Compound & Space group & Method & C$_{11}$ [GPa] \\
\hline
HfLaRhZn & P4mm & ML-DFT (r2SCAN) & 135 \\
Ba$_2$Cu(NbO$_4$)$_2$ & P$\bar{1}$, #2 & ML-DFT (r2SCAN) & 159 \\
Sc$_4$C$_2$BiSe & P$\bar{6}$m2, #187 & ML-DFT (r2SCAN) & 204 \\
ScZr2Co & I4/mmm & ML-DFT (r2SCAN) & 158 \\
Ba$_3$In$_2$Se$_6$ & C2/c, #15 & ML-r2SCAN+rVV10 & 56 \\
Hf$_6$Te$_5$ & Ibam, #72 & ML-DFT (r2SCAN) & 127 \\
Na2YPuS4 & P2/m & ML-r2SCAN+rVV10 & 101 \\
Zr2(SeO3)2(SeO4) & Cmc21 & ML-r2SCAN+rVV10 & 127 \\
C$_{20}$H$_8$F$_{12}$N$_2$O$_8$Y$_2$ & P$\bar{1}$, #2 & ML-r2SCAN+rVV10 & 36 \\
YRu4Pt3 & I4/mmm & ML-DFT (r2SCAN) & 368 \\
LaBiAl$_2$Te$_4$ & P2/m, #10 & ML-r2SCAN+rVV10 & 66 \\
BaPu$_2$Pd$_3$ & P4/mmm, #123 & ML-DFT (r2SCAN) & 95 \\
Zn$_{24}$Ga$_7$SnIr$_4$ & Amm2, #38 & ML-DFT (r2SCAN) & 185 \\
NiMg$_4$ & I4/m, #87 & ML-DFT (r2SCAN) & 89 \\
K3Si2HBr4 & C2/c & ML-r2SCAN+rVV10 & 25 \\
CaBiCu$_2$O$_8$ & F222, #22 & ML-r2SCAN+U & 179 \\
ScTiV2O6 & R3 & ML-r2SCAN+U & 318 \\
Ni$_3$BiO$_3$ & C2/m, #12 & ML-DFT (r2SCAN) & 147 \\
Mg$_4$RhNiGe$_2$ & P$\bar{6}$m2, #187 & ML-DFT (r2SCAN) & 213 \\
LaNi$_5$Ge$_3$ & Pnma, #62 & ML-DFT (r2SCAN) & 216 \\
C$_{22}$H$_{22}$CoN$_8$O$_6$S$_2$ & P$\bar{1}$, #2 & ML-r2SCAN+rVV10 & 28 \\
Si$_7$H$_7$FO$_4$ & P$\bar{1}$, #2 & ML-r2SCAN+rVV10 & 35 \\
Sr2ScPd4Al3 & P-4m2 & ML-DFT (r2SCAN) & 110 \\
MgTi$_2$Zr$_4$O$_{12}$ & C2, #5 & ML-r2SCAN+U & 278 \\